A fitted model's guesses for real and hypothetical materials (not first-principles results):

monoclinic Ni3Sn4(100) contact on tetragonal ZnGa2Te4(100) by ML-r2SCAN+rVV10 with HSE06 band edges (remark: this method failed a lab check) -> n-type barrier height 1.08 eV
orthorhombic NiSi(111) contact on orthorhombic BaGeO3(001) by ML-r2SCAN+rVV10 with HSE06 band edges (remark: this method failed a lab check) -> n-type barrier height 0.70 eV